Calculated results with some random noise added

## germanium dioxide (GeO2) (P3121, trigonal), palladium interstitial migration, α-quartz, q=0
approximate r2SCAN meta-GGA results
barrier to migration in the [0 0 1] direction: 0.52 eV